Estimated by a model fitted to DFT

- Fd-3m YPt2(110) on Pnma CaTiO3(001): surrogate r2SCAN+rVV10 (remark: this method failed a lab check: work of separation) work of separation 1.75 J/m²
- cubic Fe(110)/cubic Nb3Pt(100): surrogate r2SCAN+rVV10 work of separation 4.49 J/m²
- hexagonal Ti2GaC(0001)/rhombohedral LaAlO3(0001): surrogate r2SCAN+rVV10 (remark: this method failed a lab check: work of separation) work of separation 2.02 J/m²
- Fd-3m LaRh2(110) on P6422 TaSi2(10-10): surrogate r2SCAN+rVV10 work of separation 4.31 J/m²
- trigonal Nd2O2Se(0001)/hexagonal Sc2O2S(0001): surrogate r2SCAN+rVV10 work of separation 1.18 J/m²
- TaN-ended TaN(0001) (ε-TaN type)/K(110) interface: surrogate r2SCAN+rVV10 (remark: this method has passed no lab check, and failed one on pairs that react) work of separation 1.57 J/m²
- rhombohedral BaTiO3(11-20)/SiO2(100) (P41212): surrogate r2SCAN+rVV10 work of separation 3.15 J/m²
- Pm-3m LaZn(100) on I4/mmm In(110): surrogate r2SCAN+rVV10 work of separation 1.91 J/m²